## La5Si3 on GaN(000-1)
ML-r2SCAN with HSE06 band edges results
remark: this method failed a lab check
n-type Schottky barrier height: 0.96 eV

## melt-quenched amorphous Co–Ti–Ta (88 at.% Co, 8 at.% Ti and 4 at.% Ta)
ML-r2SCAN meta-GGA results
remark: a learned potential made the glass; the modulus is about 15% above a fully relaxed glass's
Young modulus: 159 GPa

## Ta2Rh3Pd3 (space group No. 47)
ML-r2SCAN meta-GGA results
modulus of rigidity (G): 126 GPa

## Na3CePu3S8 (space group R-3m)
ML-r2SCAN+rVV10 results
remark: without LO-TO splitting
highest optical phonon frequency at Γ: 280 cm⁻¹

## glassy GaSnZnGeOx (Ga:Sn:Zn:Ge = 49:23:20:8)
ML-r2SCAN+rVV10 results
remark: a learned potential made the glass
volumetric mass density: 5.63 g cm⁻³

## glassy Ga–Si–As–S (16 at.% Ga, 11 at.% Si, 16 at.% As and 57 at.% S)
an ML model of a learned potential results
volumetric mass density: 2.77 g cm⁻³

## glassy AlCaWZnOx (Al:Ca:W:Zn = 50:21:15:14)
ML-r2SCAN with HSE06's shift results
remark: a learned potential made the glass; this method failed a lab check
predicted optical band gap E_g from the Tauc plot: 4.59 eV

## Nb2Mn2Mg5 (space group No. 12)
ML-r2SCAN meta-GGA results
modulus of rigidity (G): 34.3 GPa

## glassy SiAlTiScOx (Si:Al:Ti:Sc = 43:30:17:10)
ML-r2SCAN meta-GGA results
remark: a learned potential made the glass
formation energy per atom (ΔE_f): -3.08 eV per atom

## MgSi10C10 (space group No. 160)
ML-r2SCAN meta-GGA results
remark: without LO-TO splitting
highest optical phonon frequency at Γ: 966 cm⁻¹

## Sr2NpO2N2 (space group No. 139)
ML-r2SCAN meta-GGA results
bulk modulus: 124 GPa

## glassy Ba-Si-O-N (cation ratio Ba:Si = 65:35, N/(N+O) = 0.16)
ML-r2SCAN meta-GGA results
remark: a learned potential made the glass
static dielectric constant: 14.6

## Cs2Na5Mn2Ga2O14 (space group No. 2), (0 0 1) facet
ML-r2SCAN+U+rVV10 results
E_vac − E_VBM: 4.42 eV

## Eu2Zr5In6S2 (space group No. 129)
ML-r2SCAN meta-GGA results
bulk modulus: 75 GPa

## MgInAlSiO6 (space group No. 4), (1 1 -1) facet
ML-r2SCAN meta-GGA results
E_vac − E_VBM: 6.60 eV

## Zr4Ti14NiGe3 (space group No. 124), neutral zirconium vacancy (V_Zr), μ_Zr at the Zr-rich limit
ML-r2SCAN meta-GGA results
formation energy: 2.84 eV